Neural-network predictions:

ML-r²SCAN predicts that an amorphous SiO2–HfO2 dielectric stack incorporating a layer of V–In–O with cation fractions of 75% V and 25% In (remark: a learned potential made the glass; this method failed a lab check; the HfO2 is largely crystalline) has a threshold shift of -0.179 V.